Estimates, from a fitted model

Columns: ML-estimated enthalpy of formation [eV atom⁻¹]; ML-estimated characteristic Debye temperature [kelvins]; ML-estimated polycrystalline bulk modulus [GPa]; ML-estimated tensile modulus [GPa]; ML-estimated shear modulus [GPa]
Ba2TiTe4 | -1.47, 149, 26, 33.0, 13
Sc5HgSb4 | -0.97, 261, 73, 102, 39
Ti2FePt | -0.60, 341, 190, 175, 66
SnCe | -0.82, 210, 58, 78, 30
TbOF | -4.21, 405, 140, 181, 70
strontium nitride | -0.70, 292, 61, 69, 27
LaCo | -0.09, 177, 54, 45.6, 17
YCo1.8Ni0.2 | -0.25, 312, 120, 118, 44